Values estimated by a neural network for materials that may not exist (not first-principles results):

- BaGaSi (space group Cmcm), (010) surface: ML-PBEsol γ_surf 0.45 J/m2
- film of Fe(110) on lithium niobate-type LiNbO3(11−20): ML-r2SCAN+rVV10 (remark: this method failed a lab check) work of separation 1.78 J/m2
- hexagonal YMg4RuF12 (space group P-6m2, hexagonal), (10-12) surface plane, from the bulk band edges: ML-HSE06 ionization energy 6.10 eV
- monoclinic MgV2O6(001) grown on 6H SiC(10-10): ML-r2SCAN+rVV10 (remark: this method failed a lab check) work of separation 1.83 J/m2